{"compound": "K2CdSn", "space_group": "Cmcm", "method": "ML-DFT (r2SCAN)", "B_0 [GPa]": 14.8}
{"compound": "interface of In₀.₆₂₅Al₀.₃₇₅As₀.₅Sb₀.₅ with ZnTe on a (001) InAs substrate", "method": "ML-HSE06+SOC", "remark": "this method failed a lab check", "electron barrier from In₀.₆₂₅Al₀.₃₇₅As₀.₅Sb₀.₅ into ZnTe [eV]": 0.81}
{"compound": "Al (111)/Si-terminated La₂SiO₅ (010) interface", "method": "ML-r²SCAN+rVV10", "remark": "this method failed a lab check", "ideal work of separation (W_sep) [J/m2]": 0.85}
{"compound": "Ba₂ZnSeO₆", "space_group": "Fm3̄m, No. 225", "method": "ML-DFT (r2SCAN)", "ε_∞": 4.83}
{"compound": "RhMg5Zn6", "space_group": "Immm", "method": "ML-DFT (r2SCAN)", "ω_p [eV]": 5.55}
{"compound": "NaLi2PO4", "space_group": "P41212", "method": "ML-DFT (r2SCAN)", "ε_elec from r2SCAN": 2.37}
{"compound": "RbNaLiTlF₆", "space_group": "P2₁, No. 4", "system": "Tl_Na + Na_Tl antisite pair, charge: 0", "method": "ML-DFT (r2SCAN)", "total energy change on exchanging the positions of two nearby atoms [eV]": 0.83}
{"compound": "Pt₈Cu₃Ag₅", "space_group": "R3̄m, No. 166", "method": "ML-DFT (r2SCAN)", "formation energy [eV per atom]": -0.08}
{"compound": "Cd₂SiSn₁₄Bi₁₆Se₄₂", "space_group": "Cm, No. 8", "method": "ML-hybrid DFT (HSE06)", "predicted electronic band gap [eV]": 0.73}
{"compound": "stack with a mixed oxide of actinium (50%) and zirconium (50%) between amorphous SiO₂ and amorphous HfO₂", "method": "ML-DFT (r2SCAN)", "remark": "a learned potential made the glass; this method failed a lab check; the HfO2 is largely crystalline", "ΔV_th [V]": -0.408}
{"compound": "SrMnO₃ (110)/YF₃ (010)", "method": "ML-r²SCAN+rVV10", "remark": "this method failed a lab check", "separation work [J/m2]": 1.24}
{"compound": "La₄Rh₃ on a Si (111) substrate", "method": "ML-r²SCAN with HSE06 band edges", "remark": "this method failed a lab check", "n-type barrier height [eV]": 0.36}
{"compound": "Ca₈PtSi₂O₁₄", "space_group": "C2, No. 5", "method": "ML-DFT (r2SCAN)", "ε_∞": 3.53}
{"compound": "WB₂ (0001)/LaAsTe (101)", "method": "ML-r²SCAN+rVV10 with HSE06 band edges", "remark": "this method failed a lab check", "n-type barrier height [eV]": 0.15}
{"compound": "Fe₃Bi₂O₄F₄", "space_group": "Cmce, No. 64", "method": "ML-r²SCAN+U+rVV10", "formation energy [eV per atom]": -1.96}
{"compound": "metallic silver (Ag)", "space_group": "P6₃/mmc, No. 194", "system": "dilute Si impurity", "method": "ML-r²SCAN+rVV10", "heat of solution ΔH_sol from the pure element [eV]": 0.79}